A fitted model's guesses for known or invented materials (not simulated directly)

compound; symmetry; system; functional; remark; donor level (0/+) above E_v [eV]
monoclinic Bi2AlO5; P21, No. 4; oxygen self-interstitial (O_i); ML-r2SCAN with HSE06 band edges; further charges may be stable; 0.7
monoclinic Rb9Na3Ca8Sb4O24; C2/c, No. 15; sodium self-interstitial (Na_i); ML-HSE06 hybrid DFT; further charges may be stable; 4.1
La5O2NS4; C2/m; F on O's site; ML-r2SCAN with HSE06 band edges; further charges may be stable; 2.2
monoclinic BaMgGe2O6; C2/c, No. 15; antisite barium on the magnesium sublattice (Ba_Mg); ML-DD-RSH-CAM; further charges may be stable; 2.2
hexagonal Rb3Se2S; P-62m, No. 189; titanium dopant on a selenium site (Ti_Se); ML-r2SCAN with HSE06 band edges; further charges may be stable; 1.3
monoclinic Ge2SiAs3; C2/m, No. 12; oxygen dopant on an arsenic site (O_As); ML-r2SCAN+rVV10 with HSE06 band edges; further charges may be stable; 0.2
AlAs; F-43m; Si on Al's site; ML-r2SCAN with HSE06 band edges; further charges may be stable; 2.0
monoclinic BiIn3S6; P21/m, No. 11; bismuth vacancy defect (Vac_Bi); ML-HSE06 hybrid DFT; further charges may be stable; 0.9